In place of calculations or measurements, all entries below give a machine-learned model's estimate of what the named method would yield. Some random noise has been added.

If you need the relaxed separation work (lower of the values for leaving the impurity on the film or on the substrate) for the In(101)/Sr-terminated SrVO3(001) interface with a sheet density of 9.6e14 boron atoms per cm² (remark: not checked against measurements), ML-estimated DFT (r2SCAN) gives 1.1 J/m².
With ML-estimated r2SCAN+rVV10, the relaxed work of separation for Cd(0001) deposited over a sheet density of 4.1e14 sulfur atoms per cm² on B-terminated Mo2B(001) (remark: this method has passed no lab check, and failed one on pairs that react) is 0.8 J/m².
Note that the ML-estimated DFT (r2SCAN) relaxed work of separation for a layer of Os(0001) on a substrate of CaF2(111) with hydrogen at 4.5 atoms per nm² sandwiched between them (remark: not checked against measurements) is 0.4 J/m².
As for an overlayer of Pd(001) on SrMoO3(110) with nitrogen at an areal density of 4.5 nm^-2 at the buried interface (remark: not checked against measurements), the work of separation (relaxed, with the impurity staying on whichever surface gives the lower energy) with ML-estimated DFT (r2SCAN) comes out at 1.2 J/m².
Density functional theory with ML-estimated DFT (r2SCAN) puts the work of adhesion (energy per area to part the interface into relaxed surfaces, leaving the impurity where the energy is lower) for Al-terminated V2AlC(0001) covered first with 4.6 atoms/nm² of chlorine and then with In(101) (remark: not checked against measurements) at 0.5 J/m².
ML-estimated DFT (r2SCAN) relaxed separation work (lower of the values for leaving the impurity on the film or on the substrate) for Cu(001)/V2C(111) with 3.4e14 chlorine atoms per square centimetre between film and substrate (remark: not checked against measurements): 0.8 J/m².
The ML-estimated r2SCAN+rVV10 result for the interfacial work of separation (both surfaces relaxed, impurity retained by the one that binds it more strongly) of the Zn(0001)-on-LiGaO2(100) interface carrying carbon at a dose of 4.2e14 cm^-2 (remark: this method failed a lab check: a work of adhesion's change between two substrates) is about 1.14 J/m².
Note on the Pb(111)/B-terminated TaB2(0001) interface after the addition of 12.1 oxygen atoms per square nanometre (remark: not checked against measurements): relaxed work of separation (impurity left on the energetically preferred surface) with ML-estimated DFT (r2SCAN) is 0.8 J/m².
The ML-estimated r2SCAN+rVV10 prediction for the relaxed film-substrate work of separation of Al(111)/LiF(001) with 8.1 atoms of carbon per square nanometre between film and substrate (remark: this method failed a lab check: a work of adhesion's change between two substrates) is 0.5 J/m².
System: an overlayer of CuZn(110) on Ni2B(101) with 4.2e14 atoms/cm² of zirconium at the buried interface (remark: not checked against measurements); functional: ML-estimated DFT (r2SCAN); relaxed adhesion energy (work per area to split the interface, minimized over which surface keeps the impurity): 2.58 J/m².
